# Learned estimates of DFT results for possibly hypothetical materials

Calculations on a Hf<sub>2</sub>Ga<sub>3</sub>/GaP (110) stack with ML-r²SCAN with HSE06 band edges (remark: this method failed a lab check) yield a barrier height Φ<sub>Bn</sub> of 1.1 eV. With ML-r²SCAN with HSE06 band edges, we obtain for a LaOs<sub>2</sub>/ZnTe (001) stack (remark: this method failed a lab check) a barrier height Φ<sub>Bn</sub> of 0.6 eV.